Crystal; Method; Remark; Result
bilayer TaYSe₄; ML-r2SCAN+rVV10; this method failed a lab check; reversible work of separation per unit interface area 0.279 J/m2
Al₀.₁₂₅Ga₀.₈₇₅As/AlP interface, (110) orientation, at the in-plane lattice constant of In₀.₁₂₅Ga₀.₈₇₅As; ML-HSE06 with spin–orbit coupling; this method failed a lab check; electron barrier from Al₀.₁₂₅Ga₀.₈₇₅As into AlP -0.16 eV